A fitted model's guesses (not simulated directly).

| Formula | Space group | System | Theory | Remark | Result |
|---|---|---|---|---|---|
| CaLaScZrO6 | P2_1, monoclinic | - | ML-r²SCAN | - | high-frequency dielectric constant ε∞ 4.43 |
| amorphous Hf77Ba23 oxynitride with 66% N | - | - | ML-r2SCAN+rVV10 | a learned potential made the glass | energy of formation from the elements -2.28 eV/atom |
| Tc in Cu at 650 K | - | - | ML-r²SCAN | - | ΔG_seg at grain boundaries -0.30 eV |
| Sc2Si2O7 | Fd-3m, cubic | Zr atom occupying a Sc lattice site (Zr_Sc) | ML-DD-RSH-CAM | further charges may be stable | (0/−) acceptor level above the valence band 6.19 eV |
| Ta2N (10-10) on a NaBr (100) substrate, coincidence cell 2 | - | - | ML-r2SCAN+rVV10 | this method failed a lab check | work of interfacial separation 0.78 J/m^2 |
| Li-Ti-Al compound LiTi13Al26 | Pmmm, orthorhombic | (001)-oriented surface | ML-r²SCAN | - | WF 4.06 eV |
| Na3As (sodium arsenide) | P6_3/mmc, hexagonal | (0001)-oriented surface, from the bulk band edges | ML-HSE06 | - | IP 2.94 eV |
| TlAsS2 | P4_2/n, tetragonal | 300 K | ML-r2SCAN+rVV10 | - | isotopically pure lattice thermal conductivity 0.51 W/m·K |
| Mg7SCl12 | R-3, rhombohedral | (40-41)-oriented surface | ML-r²SCAN | - | IP 7.37 eV |
| Ti15TcS32 | Cm | neutral Ti vacancy, Ti-rich | ML-r²SCAN | - | E_f 5.89 eV |
| CsGaP2 (cesium gallium phosphide) | P2_1/c, monoclinic | - | ML-HSEsol | - | ε(0) 10.3 |
| Pt3Zn on Ge(111) | - | - | ML-r2SCAN with HSE06 band edges | this method failed a lab check | n-type Schottky barrier 0.73 eV |
| CaNi2(AsO4)2 | R-3, rhombohedral | - | ML-r2SCAN+U and HSE06 | - | high-frequency dielectric constant ε∞ 3.38 |
| Cs2Te2O7 | P1, triclinic | - | ML-r²SCAN | - | compression modulus 39.3 GPa |
| Sc2CoSi3 (scandium cobalt silicide) | Cm, monoclinic | (10-1)-oriented surface | ML-r²SCAN | - | WF 3.86 eV |
| VO[AlO2F(OH)] | P4/mbm, tetragonal | (201)-oriented surface | ML-r2SCAN+U+rVV10 | - | surface formation energy 0.91 J/m^2 |
| 1L-SnS2 on a Sb (0001) electrode | - | - | ML-r2SCAN+rVV10 | - | unrelaxed interfacial cleavage energy 0.28 J/m^2 |
| MnSiOCl | Pca2_1, orthorhombic | - | ML-r2SCAN+U | without LO-TO splitting | ω_max(Γ) 882 cm-1 |
| MoPd7Se12S4 | C2/m, monoclinic | - | ML-r2SCAN+rVV10 | - | compression modulus 49.4 GPa |
| Li4HfO4 | Cmcm | - | ML-r²SCAN | - | hole mass 3.09 m_e |
| β-(AlxGa1−x)2O3 (x = 0.625)/β-(AlxIn1−x)2O3 (x = 0.75) heterojunction (substrate: β-Ga2O3(010)) | - | - | an ML model of a dielectric-dependent hybrid + SOC | this method failed a lab check | VBO (β-Al1.25Ga0.75O3 relative to β-Al1.5In0.5O3) 0.18 eV |
| RaTl2Ga2Te4Pd2S4 | P-1 | neutral Te vacancy, Te-rich | ML-r²SCAN | - | E_f 1.18 eV |
| La3MoPH3O11 | P21/m | - | ML-r2SCAN+U | - | average electron effective mass 12.9 m_e |
| La2CoNi4Pd7 | R-3m | (21-31) surface | ML-r²SCAN | - | WF 3.87 eV |
| Ni2CuC2 (nickel copper carbide) | R-3m, rhombohedral | (0001)-oriented surface | ML-PBEsol | - | WF 4.89 eV |
| C13H6CrO5 | C2/c, monoclinic | H–C antisite pair, charge: 0 | ML-r²SCAN | - | energy cost of swapping two nearby atoms 0.99 eV |
| Pnma NiGe(101) on R-3m PdCoO2(01-12) | - | - | ML-r2SCAN+rVV10 | this method failed a lab check | work of interfacial separation 2.12 J/m^2 |
| CSn(BO3)2 | R-3, rhombohedral | - | ML-r²SCAN | without LO-TO splitting | ω_max(Γ) 1630 cm-1 |
| SrSn2Sb2N4 | P3m1 | - | ML-r²SCAN | - | shear elastic modulus 24.1 GPa |
| PdPO4·H2O | C2/c, monoclinic | - | ML-HSE06 | - | high-frequency dielectric constant ε∞ 3.95 |
| amorphous ZrO2-HfO2-CaO-SiO2 (molar ratio 53:24:16:7) | - | - | ML-r²SCAN | a learned potential made the glass | total dielectric constant (electronic + ionic) 19.2 |
| P63/mmc Na3Sb(0001) on Fm-3m Mg2Sn(111) | - | - | ML-r2SCAN+rVV10 with HSE06 band edges | - | VBO (Na3Sb relative to Mg2Sn) -0.96 eV |